# Approximate values from a learned model for real and hypothetical materials (not first-principles results)

With ML-r2SCAN, we obtain for Mo$_{9}$Ni$_{3}$Sc$_{4}$C$_{8}$ [No. 187] an energy of cohesion of 6.28 eV per atom. Calculations on AuGeSe [No. 198] with ML-r2SCAN yield an energy of cohesion of 3.39 eV per atom. With ML-r2SCAN, we obtain for Ce₂CuGe [P3m1, No. 156] an energy of cohesion of 4.51 eV per atom. With ML-r2SCAN+rVV10, we obtain for Rb2In4Se7 [P31c] an energy of cohesion of 3.31 eV per atom. Calculations on Zr2IrGa2 [I4/mmm] with ML-r2SCAN yield an energy of cohesion of 5.60 eV per atom. With ML-r2SCAN, we obtain for Al$_{8}$In$_{3}$TlP$_{12}$ [No. 1] an energy of cohesion of 3.81 eV per atom. Calculations on Au$_{4}$S$_{2}$Te$_{3}$ [No. 12] with ML-r2SCAN+rVV10 yield an energy of cohesion of 3.25 eV per atom. Calculations on Ag$_{3}$Ga$_{10}$Mn [No. 160] with ML-r2SCAN yield an energy of cohesion of 2.84 eV per atom. With ML-r2SCAN, we obtain for Pd$_{2}$AgAl$_{6}$Mg [No. 35] an energy of cohesion of 3.75 eV per atom. Calculations on GaZnTi$_{4}$C$_{2}$ [No. 187] with ML-r2SCAN yield an energy of cohesion of 5.53 eV per atom. Calculations on Si$_{2}$Se$_{3}$ [No. 15] with ML-r2SCAN yield an energy of cohesion of 3.85 eV per atom. With ML-r2SCAN+rVV10, we obtain for Mn$_{2}$Be$_{2}$Fe$_{2}$Ba$_{2}$As$_{2}$Se$_{5}$ [No. 119] an energy of cohesion of 4.27 eV per atom. With ML-r2SCAN, we obtain for sodium bismuthate [No. 148] an energy of cohesion of 3.61 eV per atom. Calculations on MoSc$_{2}$GeC [No. 63] with ML-r2SCAN yield an energy of cohesion of 5.71 eV per atom. With ML-r2SCAN, we obtain for Ir$_{3}$Zn$_{2}$Sc$_{3}$La$_{5}$ [No. 221] an energy of cohesion of 4.86 eV per atom. With ML-r2SCAN, we obtain for Al$_{5}$TaHf$_{4}$ [No. 87] an energy of cohesion of 5.53 eV per atom. With ML-r2SCAN, we obtain for Nb3Zn4Co5 [Pmmm] an energy of cohesion of 4.15 eV per atom. With ML-r2SCAN, we obtain for Y3BO3N2 [P-6m2] an energy of cohesion of 6.87 eV per atom. With ML-r2SCAN+rVV10, we obtain for SiHg$_{7}$In$_{12}$N [No. 173] an energy of cohesion of 2.21 eV per atom. Calculations on Li2Zn3O4 [Pmmm] with ML-r2SCAN yield an energy of cohesion of 3.84 eV per atom. With ML-r2SCAN, we obtain for dimanganese phosphide [No. 58] an energy of cohesion of 3.81 eV per atom. With ML-r2SCAN, we obtain for ReLi$_{2}$H$_{9}$ [No. 8] an energy of cohesion of 2.94 eV per atom. With ML-r2SCAN+rVV10, we obtain for Bi$_{2}$GeS$_{5}$ [No. 14] an energy of cohesion of 3.47 eV per atom. Calculations on TcIn$_{3}$V$_{4}$ [No. 139] with ML-r2SCAN yield an energy of cohesion of 4.04 eV per atom.